# A fitted model's guesses for real and hypothetical materials (not first-principles results)

interface of NaNbO₃ with CaSnO₃ (substrate: BaTiO₃(001)) by an ML model of a dielectric-dependent hybrid with spin–orbit coupling (remark: this method failed a lab check) → ΔE_v (NaNbO₃ relative to CaSnO₃) 0.8 eV